Estimated by a model fitted to DFT

Calculations on a defect pair of Ga incorporated on the W sublattice and Mo incorporated on the W sublattice in 2H-WS2 with surrogate DFT-HSE06 (remark: shallow levels aren't counted) yield a (0/-) defect level below the bottom of the conduction band of 1.34 eV. Calculations on a defect pair of O incorporated on the N sublattice and Ta incorporated on the Al sublattice in wurtzite AlN with ML-predicted DFT-HSE06 yield an E_b (positive means attraction) for E_F at the CBM of 1.62 eV. Calculations on a defect pair of Li incorporated on the Zr sublattice and Y incorporated on the Zr sublattice in monoclinic ZrO2 with estimated DFT-HSE06 yield an E_b (positive means attraction) for Li_Zr^{•} + Y_Zr′ ⇌ (Li_Zr-Y_Zr)^{×} of 0.97 eV. Calculations on Al_i migration in ordered Si0.5Ge0.5 in F-43m (ordered zinc-blende, neutral charge state) with estimated DFT-r2SCAN yield a migration barrier of 1.44 eV.